Surrogate-model predictions

compound & symmetry & system & functional & result \\
\hline
monoclinic HfO2 & - & Ba_Hf-V_Hf complex & ML-estimated HSE06 & energy lowering upon pairing, Ba_Hf(0) + v_Hf(0) → Ba_Hf–v_Hf(0) 2.66 eV \\
α-Al2O3 & R-3c & single Cd atom replacing Al and the Al monovacancy side by side & estimated HSE06 & stabilization energy of the pair in Cd_Al(0) + v_Al(+1) → Cd_Al–v_Al(+1) 0.89 eV \\